Rough figures, taken from calculations and perturbed at random

Calculations on diffusing C interstitials [+2] in cubic BN with approximate r2SCAN yield a migration barrier (in all three dimensions) of 1.61 eV.